## NaO₃P (space group #167)
ML-r²SCAN results
electron–LO-phonon coupling constant αe: 3.19